Machine-learning estimates for possibly hypothetical materials

We ran ML-DFT (r2SCAN) on triclinic Bi2MnCa6O14 (P1) and found that its formation enthalpy is -2.4 eV/atom. We ran ML-r²SCAN+rVV10 on the Td-WTe2/1L-PbI2 junction and found that its ideal work of separation (unrelaxed) is 0.2 J/m². We ran ML-r²SCAN with HSE06's shift on amorphous Sb11Se75Te14 (remark: a learned potential made the glass; this method failed a lab check) and found that its predicted optical band gap (Tauc) is 1.0 eV. When orthorhombic HfMgCu2Po4 (Amm2) is calculated with ML-r²SCAN+rVV10, the free-carrier plasma frequency is 0.9 eV. When the interface between Si3Zr and a-Al2O3 is calculated with ML-DFT (r2SCAN) (remark: a learned potential made the glass), the work of separation W_sep without relaxation is 1.3 J/m². We ran ML-r²SCAN on a learned potential's paths on Ge diffusion via vacancies in hexagonal IrGe (P-6m2) (path: the easiest) and found that its migration energy ΔEm is 1.2 eV. When a-Si–As–Se–S (7 at.% Si, 48 at.% As, 29 at.% Se and 16 at.% S) is calculated with ML-hybrid DFT (HSE06) (remark: a learned potential made the glass), the predicted E_gap (excl. tail states) is 2.2 eV. When tetragonal CuNb5Sb3 (P42/mcm) is calculated with ML-DFT (r2SCAN) (remark: without LO-TO splitting), the highest Γ-point phonon frequency is 277 cm⁻¹. When orthorhombic GaY2Ba (Cmcm) is calculated with ML-DFT (r2SCAN), the shear modulus G is 18 GPa. When a-ZrAlYOx (Zr:Al:Y = 59:23:18) is calculated with ML-DFT (r2SCAN) (remark: a learned potential made the glass), the low-frequency dielectric constant is 20. When the (100) facet of triclinic ordered ZrGe0.25Si1.75 (P-1) is calculated with an ML model of the study of adsorption in HSE06+D4 (starting from r²SCAN's structures), the energy of adsorption of CO from the D4-corrected HSE06 hybrid functional is -1.4 eV. We ran ML-DFT (r2SCAN) on monoclinic Pt2LiS4 (P2/m) and found that its ε∞ (r2SCAN) is 11. When Li(110) bonded to zabuyelite-structured Li2CO3(001) is calculated with ML-r²SCAN+rVV10 (remark: this method failed a lab check), the work of separation is 0.4 J/m². We ran ML-r²SCAN+rVV10 on 2L-LaAgP2Te6 (remark: this method failed a lab check) and found that its work of separation is 0.29 J/m². We ran ML-r²SCAN+rVV10 with HSE06 band edges on Im-3m Ta(110) on I-42d CuInS2(110) (remark: this method failed a lab check) and found that its barrier height ΦBn is -0.1 eV. We ran ML-DFT (r2SCAN) on the interface between TiCr2 and diamond(001) and found that its interface energy per unit area is 3.1 J/m². We ran ML-DFT (r2SCAN) on the (121) facet of tetragonal Ta5BN4 (I4/m) and found that its surface formation energy is 1.6 J/m². We ran ML-DFT (r2SCAN) on MgTi6Ga12Ni9Ru4 (P-4m2) and found that its free-carrier plasma frequency is 1.9 eV. We ran ML-r²SCAN+rVV10 on a Fm-3m PbSe(100)/Fm-3m NdS(100) junction (remark: this method failed a lab check) and found that its work of separation is 1.0 J/m². We ran ML-r²SCAN+rVV10 on an I4/mmm CaO2(001)/P-3m1 BaMg2Sb2(10-11) junction (remark: this method failed a lab check) and found that its work of separation is 1.3 J/m². When P213 CoSi(100) on F-43m SiC(110) is calculated with ML-r²SCAN+rVV10 with HSE06 band edges (remark: this method failed a lab check), the barrier height ΦBn is 0.7 eV. We ran ML-r²SCAN+rVV10 on a-PbTiAlOx (Pb:Ti:Al = 47:27:26) (remark: a learned potential made the glass) and found that its mass density is 6.2 g/cc. We ran an ML model of a learned potential on a-Si-La-O-N (cation ratio Si:La = 93:7, N/(N+O) = 0.3) and found that its mass density is 2.9 g/cc. We ran ML-r²SCAN+rVV10 on orthorhombic ZnNdCsTe3 (Cmcm) (remark: without LO-TO splitting) and found that its highest Γ-point phonon frequency is 183 cm⁻¹.